* CaHfF6 (space group Cmme), F vacancy: ML-DFT-HSE06 (remark: further charges may be stable) (0/-) defect level above the top of the valence band 8.51 eV
* cubic KNa₃Ni₂H₁₂ (space group Fm3̄m, No. 225), vacant hydrogen site: ML-DFT-HSE06 (remark: further charges may be stable) (0/-) defect level above the top of the valence band 3.24 eV
* orthorhombic BaSiO₃ (space group Cmmm, No. 65), native oxygen interstitial: ML-r²SCAN with HSE06 band edges (remark: further charges may be stable) (0/-) defect level above the top of the valence band 2.62 eV
* hexagonal WSeS (space group P6̄m2, No. 187), yttrium-for-tungsten substitution: ML-DFT-HSE06 (remark: further charges may be stable) (0/-) defect level above the top of the valence band 0.12 eV